Output of a DFT surrogate for materials that may not exist (not calculations)

formula; space group; system; method; remark; result
langasite-type TaFe3Ba3Si2O14; -; -; ML-r2SCAN+U and HSE06; -; static dielectric constant κ 14.0
BeSiO3; Aem2, orthorhombic; -; ML-DFT (r2SCAN); without LO-TO splitting; maximum zone-center phonon frequency (no LO-TO splitting) 1150 cm-1
monoclinic Ba3P14(010)/rhombohedral ZnPtF6(01-12) heterojunction; -; -; ML-r2SCAN+rVV10 with HSE06 band edges; -; valence band step from ZnPtF6 to Ba3P14 2.64 eV
monolayer BiOCl on PdBi2; -; -; ML-r2SCAN+rVV10 with HSE06 band edges; this method failed a lab check; electron injection barrier -0.34 eV
Na3CuNb4O12; P-4m2; (103) surface; ML-DFT (r2SCAN); -; valence band maximum below the vacuum level 4.67 eV
Au4GaSn2Sb; P-3m1; -; ML-DFT (r2SCAN); -; modulus of rigidity 18.7 GPa
amorphous Se-Te-Sb-Ge (27 at.% Te, 24 at.% Sb and 18 at.% Ge, balance Se); -; -; ML-r2SCAN+rVV10; a learned potential made the glass; energy of formation -0.07 eV per atom
Ba3TiSe5; P63; -; ML-hybrid DFT (HSE06); -; electronic contribution to the dielectric constant 5.80
Pd5Yb(10-13) surface; P6/mmm, hexagonal; -; ML-DFT (r2SCAN); -; workfunction 4.43 eV
Ir(001) on SrF2(110) (fluorite structure); -; -; ML-r2SCAN+rVV10 with HSE06 band edges; -; electron injection barrier 4.50 eV
rhombohedral LaCuO2(01-12)/orthorhombic BiCuS2(001) heterojunction; -; -; ML-r2SCAN+rVV10 with HSE06 band edges; -; valence band step from BiCuS2 to LaCuO2 -0.43 eV
Ga4SeS5; C2/m; (11-2) surface, from the bulk band edges; ML-r2SCAN+rVV10; -; valence band maximum below the vacuum level 6.13 eV
MnRh2Se2S2; C2/m; -; ML-DFT (r2SCAN); -; isotopically pure average lattice thermal conductivity at room temperature (r2SCAN, BTE) 5.0 W m-1 K-1
In0.1875Al0.8125As0.9375P0.0625/Al0.875Ga0.125As heterojunction (substrate: GaAs(110)); -; -; ML-HSE06 + spin-orbit coupling; this method failed a lab check; valence band step from Al0.875Ga0.125As to In0.1875Al0.8125As0.9375P0.0625 0.10 eV
Hg4Ta2RbCsBr16; P4mm, tetragonal; -; ML-hybrid DFT (HSE06); -; predicted band gap 1.82 eV
GaAs0.8125P0.1875/In0.3125Al0.5Ga0.1875As heterojunction (substrate: InP(001)); -; -; ML-HSE06 + spin-orbit coupling; this method failed a lab check; conduction band step from GaAs0.8125P0.1875 to In0.3125Al0.5Ga0.1875As 0.23 eV